A fitted model's guesses for known or invented materials (not first-principles results).

Calculations on NiRh2O4 in Fd-3m with ML-HSE06 yield a reflectance below the gap of 0.189.
With ML-r²SCAN and r²SCAN+rVV10, we obtain for In<sub>2</sub>Ga<sub>4</sub>Se<sub>3</sub>S<sub>3</sub> in Cmmm a reflectance below the gap of 0.203.